# Surrogate-model predictions for possibly hypothetical materials (not simulated directly)

C10H9BrPd [P21/m] by ML-r2SCAN+rVV10 shifted to the HSE06 gap => 589 nm absorption coefficient due to k-conserving transitions 0.0 per μm